A fitted model's guesses (not simulated directly).

Formula  Space group  System  Functional  Remark  Result
glassy 54.6SiO2·20.8CaO·9.3Al2O3·15.3TiO2  -  -  ML-r²SCAN+rVV10  a learned potential made the glass  energy of formation -3.15 eV atom⁻¹
ZrBi2WO8  P1  -  ML-HSE06  -  ε_∞ 5.22
Zr3Ti9Al8Ir4C4  Fd-3m  (100) surface  an ML model of the study of adsorption in HSE06 (starting from r²SCAN's structures)  -  hydrogen adsorption energy calculated with the HSE06 hybrid functional -1.23 eV
CsSc2ThTe2  P-3m1, No. 164  -  ML-r2SCAN  -  estimated bandgap energy 0.00 eV
amorphous Ge73Mg15Sc12 oxide  -  -  ML-r2SCAN  a learned potential made the glass  ΔE_f -2.35 eV atom⁻¹
BiSb3Te6  Cm  Si on Te's site, in the growth that favours it most  ML-r²SCAN+rVV10 with HSE06 band edges  further charges may be stable  formation energy (E_F = E_g/2) 1.73 eV
R-3m RbSmSe2(10-11) on P63/mmc Ru(0001)  -  -  ML-r²SCAN+rVV10  this method failed a lab check  interfacial work of separation 1.31 J/m^2
Cs6CdBr8  Fm-3m, No. 225  (111) face  ML-r²SCAN+rVV10  -  ionisation energy 5.49 eV
Sr3As2O6  P-1  -  ML-r2SCAN  -  electron effective mass 2.23 m_e
PbZr0.25Ge0.75O3/AgNbO3 on CaHfO3(001)  -  -  an ML model of a dielectric-dependent hybrid with spin–orbit coupling  this method failed a lab check  valence band step from AgNbO3 to PbZr0.25Ge0.75O3 -0.10 eV
NaCd2AlSe4  C2/m, No. 12  -  ML-r2SCAN  -  ε_∞ 5.32
glassy 69TiO2·31SnO2  -  -  ML-r²SCAN+rVV10  a learned potential made the glass  energy of formation -2.85 eV atom⁻¹